Surrogate-model predictions

Q: What does estimated HSE06 give for a nearest-neighbor pair of substitutional N on the O sublattice and a N_O substitution in baddeleyite-type HfO2?
A: The association energy for N_O(-1) + N_O(+2) → N_O–N_O(+1) is 2.34 eV.